# Surrogate-model predictions for materials that may not exist

According to an ML model of the study of adsorption in HSE06+D4 (starting from r²SCAN+rVV10's structures), the (0001) surface of FrRbMnS2 (R3c) has an O* adsorption energy ΔE<sub>ads</sub> (hybrid DFT, HSE06+D4) of 1.4 eV.

According to an ML model of the study of adsorption in HSE06+D4 (starting from r²SCAN+rVV10's structures), the (100) GaNiU surface (Pnma, #62) has a S* adsorption energy ΔE<sub>ads</sub> (hybrid DFT, HSE06+D4) of -2.7 eV.